# Values estimated by a neural network for materials that may not exist (not first-principles results)

| Compound | Space group | Theory | Cohesive energy [eV/atom] |
|---|---|---|---|
| Au₃Pd₄YO₁₂ | Im3̄, cubic | ML-r²SCAN | 4.05 |
| Rh3Ru4Zn2 | C2/m | ML-r²SCAN | 5.00 |